# Neural-network predictions for known or invented materials

Calculations on Y₂ZrPt₉ (space group P4/mmm) with ML-r2SCAN meta-GGA yield an intraband plasma frequency of 4.05 eV.
Calculations on glassy 58.5Ta₂O₅-30.5TiO₂-11Nb₂O₅ (mol%) with ML-r²SCAN+rVV10 (remark: a learned potential made the glass) yield a per-atom formation energy of -3.05 eV atom⁻¹.
Calculations on Pt₃Sn(111) on top of Al₂O₃(112̄0) (corundum structure) with ML-r²SCAN+rVV10 (remark: this method failed a lab check) yield a W_sep of 1.10 J m⁻².
With ML-r²SCAN+U and HSE06, we obtain for SrPu2U2NiO12 (space group C2) a high-frequency dielectric constant ε∞ of 4.75.